These calculated values have been blurred a little, so none is exact.

Within approximate DFT (r2SCAN), the highest TS energy among impurity hops for vacancy-assisted diffusion of substitutional In on W sites in W (Im3̄m, bcc) comes to 0.3 eV.
Within approximate DFT (r2SCAN), the highest TS energy among impurity hops for Se migration by the vacancy mechanism in SiC (F-43m, 3C, on Si's site, paired with a vacancy of Si, charge 0, unpaired electrons: 2) (remark: In r2SCAN the search met a form with two or more host atoms on other elements' sites, 1.6 eV under the path's top) comes to about 0.80 eV.
The approximate DFT (r2SCAN) result for the highest TS energy among impurity hops of vacancy-assisted diffusion of substitutional W on Au sites in Au (Fm3̄m, fcc) is about 1.9 eV.
For vacancy-assisted diffusion of substitutional W on Rh sites in Rh (Fm3̄m, fcc), the highest TS energy among impurity hops expected from approximate DFT (r2SCAN) is 2.49 eV.
Approximate DFT (r2SCAN) puts the highest TS energy among impurity hops for vacancy-assisted diffusion of substitutional Ga on Ag sites in Ag (Fm3̄m, fcc) at 0.70 eV.
Evaluating the highest TS energy among impurity hops for vacancy-assisted diffusion of substitutional Mg on Mo sites in Mo (Im3̄m, bcc) with approximate DFT (r2SCAN) gives 0.58 eV.
Going by approximate hybrid DFT (HSE06), the highest TS energy among impurity hops for vacancy-assisted diffusion of substitutional Si on La sites in La2 O3 (P3̄m1, hexagonal, doubly negative) (remark: The lowest form's or the saddle's largest moves, in the smaller cell and then in HSE06, add up to over 0.8 Å, so HSE06's value is less sure) should be about 2.16 eV.
The short answer is that the approximate DFT (r2SCAN) highest TS energy among impurity hops for vacancy-assisted diffusion of substitutional Se on S sites in Mo1 S2 (P6₃/mmc, bulk 2H, net charge 0) (remark: At the highest saddle the closed shell isn't the lowest electronic state; If the spin changes on the way, to 2 unpaired electrons, the barrier in r2SCAN could be as low as 2.49 eV; If the spin changes on the way, to 2 unpaired electrons, the barrier in HSE06 could be as low as 2.41 eV) is about 2.30 eV.
As for Sc migration by the vacancy mechanism in AlN (P63mc, wurtzite, on Al's site, paired with a vacancy of Al, charge -3), the highest TS energy among impurity hops with approximate hybrid DFT (HSE06) comes out at 1.8 eV.
Here the highest TS energy among impurity hops for vacancy-assisted diffusion of substitutional Cr on Ti sites in Ti (P6₃/mmc, hcp) is given by approximate DFT (r2SCAN) as about 0.34 eV.
The approximate DFT (r2SCAN) highest TS energy among impurity hops for Ni migration by the vacancy mechanism in TaN (P-6m2, WC-type, on Ta's site, paired with a vacancy of Ta) is 1.77 eV.
According to approximate hybrid DFT (HSE06), the highest TS energy among impurity hops for S migration by the vacancy mechanism in BeO (P63mc, wurtzite, on O's site, paired with a vacancy of O, charge 0) (remark: At the highest saddle the closed shell isn't the lowest electronic state) equals 5.1 eV.
Note on vacancy-assisted diffusion of substitutional Nb on Ir sites in Ir (Fm3̄m, fcc): highest TS energy among impurity hops with approximate DFT (r2SCAN) is about 2.06 eV.
The approximate DFT (r2SCAN) functional places the highest TS energy among impurity hops for vacancy-assisted diffusion of substitutional Cl on O sites in O3 Y2 (Ia3̄, bixbyite, triply positive) at 1.75 eV.
With exchange and correlation described by approximate DFT (r2SCAN), the highest TS energy among impurity hops for vacancy-assisted diffusion of substitutional Ga on Ti sites in Si2 Ti1 (Fddd, C54) is about 2.1 eV.
Checked the approximate DFT (r2SCAN) highest TS energy among impurity hops for W migration by the vacancy mechanism in TiSi2 (Fddd, C54, on Ti's site, paired with a vacancy of Ti) (remark: In r2SCAN the search met a form with two or more host atoms on other elements' sites, 1.3 eV under the path's top) and got about 5.4 eV.
Here the highest TS energy among impurity hops for vacancy-assisted diffusion of substitutional Ge on Zr sites in O2 Zr1 (P2₁/c, monoclinic, net charge -4) is given by approximate hybrid DFT (HSE06) as 1.9 eV.
